Machine-learning estimates, not calculations

Fm-3m Cu(111) on Fm-3m K2PtCl6(111)
functional: ML-predicted r²SCAN+rVV10
remark: this method failed a lab check: work of separation
work of interfacial separation: 0.8 J/m²

CuAu$_3$(110) [Pm$\bar{3}$m]/Pm(0001) [P6$_3$/mmc]
functional: ML-predicted r²SCAN+rVV10
work of interfacial separation: 3.3 J/m²

TiSe$_2$(0001) [P$\bar{3}$m1]/Li$_2$Te(110) [Fm$\bar{3}$m]
functional: ML-predicted r²SCAN+rVV10
remark: this method failed a lab check: work of separation
work of interfacial separation: 0.3 J/m²

ErMg(111) [Pm$\bar{3}$m]/V$_2$GaC(0001) [P6$_3$/mmc]
functional: ML-predicted r²SCAN+rVV10
work of interfacial separation: 3.2 J/m²

La$_2$O$_3$(0001) [P$\bar{3}$m1]/CdCl$_2$(0001) [R$\bar{3}$m]
functional: ML-predicted r²SCAN+rVV10
work of interfacial separation: 0.4 J/m²

Fm-3m La(100) on I-43d Y2C3(100)
functional: ML-predicted r²SCAN+rVV10
work of interfacial separation: 2.3 J/m²

Pm-3m PrCd(100) on P6/mmm YSi2(10-11)
functional: ML-predicted r²SCAN+rVV10
work of interfacial separation: 2.1 J/m²

MoS$_2$(0001) [P6$_3$/mmc]/Mg$_2$Sn(110) [Fm$\bar{3}$m]
functional: ML-predicted r²SCAN+rVV10
work of interfacial separation: 0.4 J/m²

MgBr$_2$(0001) [P$\bar{3}$m1]/ScCl$_3$(0001) [R$\bar{3}$]
functional: ML-predicted r²SCAN+rVV10
work of interfacial separation: 0.2 J/m²

Pm-3m LaZn(100) on I4/mmm In(110)
functional: ML-predicted r²SCAN+rVV10
work of interfacial separation: 1.9 J/m²

TaN(10$\bar{1}$0) [P$\bar{6}$m2]/ZnSe(110) [F$\bar{4}$3m]
functional: ML-predicted r²SCAN+rVV10
remark: this method failed a lab check: work of separation
work of interfacial separation: 0.4 J/m²

Zn(0001) [P6$_3$/mmc]/SrTiO$_3$(100) [Pm$\bar{3}$m]
functional: ML-predicted r²SCAN+rVV10
remark: this method failed a lab check: work of separation
work of interfacial separation: 0.8 J/m²

LiZn(110) [Fd$\bar{3}$m]/Cu$_3$TaS$_4$(110) [P$\bar{4}$3m]
functional: ML-predicted r²SCAN+rVV10
remark: this method failed a lab check: work of separation
work of interfacial separation: 1.2 J/m²

InSe(0001) [R3m]/TlErS$_2$(0001) [R$\bar{3}$m]
functional: ML-predicted r²SCAN+rVV10
work of interfacial separation: 0.2 J/m²

6H SiC(0001)B on P63/mmc GaS(0001)
functional: ML-predicted r²SCAN+rVV10
work of interfacial separation: 0.5 J/m²

Zr$_3$Al$_3$C$_5$(0001) [P6$_3$/mmc]/MoO$_2$(101) [P4$_2$/mnm]
functional: ML-predicted r²SCAN+rVV10
work of interfacial separation: 3.3 J/m²